Approximate values from a learned model for materials that may not exist

1. Mg2HgS3 (Fdd2), Al on Mg's site, in the growth that favours it most: ML-r2SCAN with HSE06 band edges (remark: further charges may be stable) defect formation energy at the valence band maximum (q = 0) 0.96 eV
2. HfNa3S8Y3 (R-3m, no. 166), hafnium vacancy (V_{Hf}), at the chemical potential limit most favorable to the defect: ML-r2SCAN with HSE06 band edges (remark: further charges may be stable) defect formation energy at the valence band maximum (q = 0) 3.76 eV
3. CaCuFS (P4/nmm, no. 129), oxygen at the fluorine position (O_{F}), at the chemical potential limit most favorable to the defect: ML-r2SCAN with HSE06 band edges (remark: further charges may be stable) defect formation energy at the valence band maximum (q = 0) 1.08 eV
4. chalcopyrite Ga0.5Al0.5N, chromium at the gallium position (Cr_{Ga}), at the chemical potential limit most favorable to the defect: ML-r2SCAN with HSE06 band edges (remark: further charges may be stable) defect formation energy at the valence band maximum (q = 0) 1.74 eV
5. SrTiO3 (strontium titanate) (I4/mcm, no. 140), vanadium at the titanium position, at the chemical potential limit most favorable to the defect: ML-r2SCAN with HSE06 band edges (remark: further charges may be stable) defect formation energy at the valence band maximum (q = 0) 0.27 eV
6. FeBe3O4 (R3m), Li on Be's site, in the growth that favours it most: ML-r2SCAN with HSE06 band edges (remark: further charges may be stable) defect formation energy at the valence band maximum (q = 0) 0.63 eV
7. Ca2LaNbO6 (R3, no. 146), magnesium at the calcium position (Mg_{Ca}), at the chemical potential limit most favorable to the defect: ML-r2SCAN with HSE06 band edges (remark: further charges may be stable) defect formation energy at the valence band maximum (q = 0) 0.60 eV
8. NbS4 (C2/c, no. 15), arsenic at the sulfur position (As_{S}), at the chemical potential limit most favorable to the defect: ML-r2SCAN+rVV10 with HSE06 band edges (remark: further charges may be stable) defect formation energy at the valence band maximum (q = 0) 1.44 eV
9. ordered Cd0.25Mg0.75Te (P-4m2, no. 115), indium at the cadmium position (In_{Cd}), at the chemical potential limit most favorable to the defect: ML-r2SCAN+rVV10 with HSE06 band edges (remark: further charges may be stable) defect formation energy at the valence band maximum (q = 0) 1.02 eV
10. CuNa2PS4 (I-4, no. 82), sodium vacancy (V_{Na}), at the chemical potential limit most favorable to the defect: ML-r2SCAN with HSE06 band edges (remark: further charges may be stable) defect formation energy at the valence band maximum (q = 0) 0.89 eV
11. ordered GaAs0.875P0.125 (F-43m, no. 216), nitrogen at the arsenic position (N_{As}), at the chemical potential limit most favorable to the defect: ML-r2SCAN with HSE06 band edges (remark: further charges may be stable) defect formation energy at the valence band maximum (q = 0) 1.59 eV
12. AgCuSnTe4Zn (I-4, no. 82), hydrogen at an interstitial site (H_{i}), at the chemical potential limit most favorable to the defect: ML-r2SCAN+rVV10 with HSE06 band edges (remark: further charges may be stable) defect formation energy at the valence band maximum (q = 0) 1.90 eV
13. YTa2SbO9 (C2/c), F on O's site, in the growth that favours it most: ML-r2SCAN with HSE06 band edges (remark: further charges may be stable) defect formation energy at the valence band maximum (q = 0) 1.57 eV
14. Rh2Ge3Se3 (R-3), As on Se's site, in the growth that favours it most: ML-r2SCAN with HSE06 band edges (remark: further charges may be stable) defect formation energy at the valence band maximum (q = 0) 0.31 eV
15. kesterite BeCu2Se4Sn, phosphorus at the tin position (P_{Sn}), at the chemical potential limit most favorable to the defect: ML-r2SCAN with HSE06 band edges (remark: further charges may be stable) defect formation energy at the valence band maximum (q = 0) 1.35 eV
16. CaS (calcium sulfide) (Fm-3m, no. 225), oxygen at the sulfur position (O_{S}), at the chemical potential limit most favorable to the defect: ML-r2SCAN with HSE06 band edges (remark: further charges may be stable) defect formation energy at the valence band maximum (q = 0) 1.09 eV